Machine-learning estimates, not calculations

Task: estimate the ML-estimated r2SCAN+rVV10 result for a film of HgIn (011̄2) on tetragonal BaTiO₃ (210) (remark: this method failed a lab check: work of separation).
Answer: work of separation W_sep 0.91 J/m2

Q: What does ML-estimated r2SCAN+rVV10 give for I4/mcm Ir3Si(101) on Pnma BaCO3(100) (remark: this method failed a lab check: work of separation)?
A: The work of separation W_sep is 0.89 J/m2.